Calculated results with some random noise added

Compound; Symmetry; Case; Functional; Remark; Fermi-level-dependent binding energy at the conduction band's bottom [eV]
monoclinic HfO2; P21/c; single W atom replacing Hf and C at a site normally held by O side by side; approximate HSE06; "some electrons of C_O–W_Hf(-4) may be the host's own; C_O–W_Hf can rearrange into a lower defect; some electrons of W_Hf(-3) may be the host's own"; -0.12